Estimates for ideal, clean interfaces

With ML-predicted r2SCAN+rVV10, we obtain for a Nb3B4(001)/Ag3PS4(100) stack (remark: this method failed a lab check: work of separation) an ideal work of separation of 2.7 J/m². With ML-predicted r2SCAN+rVV10, we obtain for a Ga(111)/Ir3Si4(100) stack an ideal work of separation of 2.4 J/m². With ML-predicted r2SCAN+rVV10, we obtain for Cmcm V2B3(010) on P63/mmc Ti2AlN(0001) an ideal work of separation of 4.7 J/m². Calculations on an YGe(001)/HfB2(11-20) stack with ML-predicted r2SCAN+rVV10 yield an ideal work of separation of 2.8 J/m². With ML-predicted r2SCAN+rVV10, we obtain for a bcc W(110)/PbTe(100) stack (remark: this method failed a lab check: work of separation) an ideal work of separation of 2.1 J/m². Calculations on the interface between Ca(001) and fluorite-type CaF2(110) with ML-predicted r2SCAN+rVV10 (remark: this method failed a lab check: a work of adhesion's change between two substrates) yield an ideal work of separation of 0.6 J/m². With ML-predicted r2SCAN+rVV10, we obtain for the interface between Sc(0001) and ilmenite-type ZnTiO3(10−14) (remark: this method failed a lab check: a work of adhesion's change between two substrates) an ideal work of separation of 3.2 J/m². With ML-predicted r2SCAN+rVV10, we obtain for an Ag(100)/RuAl(110) stack an ideal work of separation of 2.9 J/m².